Estimates, from a fitted model

Each compound, then its ML-estimated thermal conductivity [W/(m K)]
strontium lutetium iron oxide (Sr3Lu3Fe7O18): 3.6
Zr0.67Ti0.33CoSb: 12
cesium trifluorozincate: 2.0
calcium zinc tin arsenide (Ca5Zn2Sn4As10): 1.3
As3Ga2Ge: 8
Sn3Cd3BeGeP8: 3.3
yttrium neodymium vanadium oxide (Y0.99Nd0.01VO4): 9
nickel cobalt arsenide (NiCoAs): 10